Estimated by a model fitted to DFT

Q: What does ML-estimated r²SCAN+rVV10 give for tetragonal V3B2(110)/tetragonal BaTiO3(210) (remark: this method failed a lab check: work of separation)?
A: The ideal work of separation is 2.7 J m⁻².